Surrogate-model predictions

compound & space group & system & functional & remark & result \\
\hline
monoclinic HfO2 & P21/c & Li on Hf's site next to Mn on Hf's site & estimated HSE06 & shallow levels aren't counted & transition level above valence band (-4/-5) 3.71 eV \\
SiC & No. 216 & V$_{\mathrm{Si}}$-mediated Hf$_{\mathrm{Si}}$ diffusion, 3C, charge state 0 & estimated r²SCAN & - & migration barrier 5.19 eV \\
zincite (ZnO) & - & (Cl$_{\mathrm{i}}$–Zn$_{\mathrm{i}}$) defect complex & ML-predicted HSE06 & shallow levels aren't counted & transition level above valence band (+3/+1) 2.2 eV \\
sapphire (Al$_2$O$_3$) & - & (Zn$_{\mathrm{Al}}$–O$_{\mathrm{i}}$) defect complex & ML-predicted HSE06 & shallow levels aren't counted & transition level above valence band (+1/0) 0.84 eV \\
diamond cubic Si & No. 227 & (N$_{\mathrm{Si}}$–Li$_{\mathrm{i}}$) defect complex & ML-estimated HSE06 & shallow levels aren't counted & transition level below conduction band (+1/0) 1.13 eV \\
low quartz (SiO$_2$) & - & (Ca$_{\mathrm{Si}}$–F$_{\mathrm{O}}$) defect complex & ML-HSE06 & - & binding energy (positive if they attract) (Ca_Si(+1) + F_O(+1) → Ca_Si–F_O(+2)) 1.55 eV \\
hexagonal BN & - & (As$_{\mathrm{N}}$–Si$_{\mathrm{B}}$) defect complex & estimated HSE06 & - & binding energy (positive if they attract) (As_N(0) + Si_B(-1) → As_N–Si_B(-1)) 1.24 eV \\
m-ZrO$_2$ & - & (Sr$_{\mathrm{Zr}}$–C$_{\mathrm{i}}$) defect complex & ML-HSE06 & shallow levels aren't counted & transition level above valence band (-1/-2) 3.48 eV \\